Output of a DFT surrogate for real and hypothetical materials

monoclinic RuBrCl3 [No. 12]; ML-r²SCAN+rVV10 (remark: without LO-TO splitting); ω_max(Γ): 361 cm⁻¹
cubic CeTi6HfO16 [No. 216]; ML-r2SCAN; static εr: 90